Crystal & Symmetry & System & Theory & Result \\
\hline
orthorhombic Ag$_3$Cu$_2$B$_3$ (silver copper boride) & Cmcm, orthorhombic & - & ML-DFT (r2SCAN) & Debye sound velocity v$_D$ 2.7 km/s \\
trigonal Ba$_2$Co$_2$F$_{11}$ (barium cobalt fluoride) & P3$_2$, trigonal & evaluated at temperature T = 300 K & ML-r²SCAN+U & lattice thermal conductivity along [001] 0.8 W m-1 K-1 \\
Na2Ca2Si4O11 & P-1 & - & ML-DFT (r2SCAN) & bulk-to-shear modulus ratio 1.7 \\
trigonal RaAg$_2$Te$_2$ (radium silver telluride) & P$\bar{3}$m1, trigonal & - & ML-r²SCAN+rVV10 & magnetic moment 0.00 μ_B/atom \\
monoclinic Pd$_5$Cr$_2$O$_{18}$P$_4$ & P2$_1$/c, monoclinic & - & ML-r²SCAN+U shifted to the HSE06 gap & Δn(589 nm) 0.3 \\
Mn3InBAs4 & R3m & - & ML-r²SCAN+rVV10 & μ_0M_s 0.00 T \\
tetragonal ScNiRhSi$_2$ (scandium nickel rhodium silicide) & I$\bar{4}$m2, tetragonal & - & ML-DFT (r2SCAN) & reflectance at the dip minimum 40 % \\
triclinic Cu$_2$P$_2$O$_7$ & P$\bar{1}$, triclinic & - & ML-r²SCAN+rVV10 & theoretical minimum κ$_L$ 1.4 W m-1 K-1 \\